Machine-learning estimates:

Cs2Tl6Si3SnSe9S3 (P-1) by ML-r²SCAN+rVV10 and r²SCAN => total infrared intensity 3788 km/mol